crystal  space group  functional  result
Ru5NiW4  #123  ML-r²SCAN  estimated band gap Eg 0.0 eV
Sr3O2F  #63  ML-r²SCAN  ΔHf -2.9 eV atom⁻¹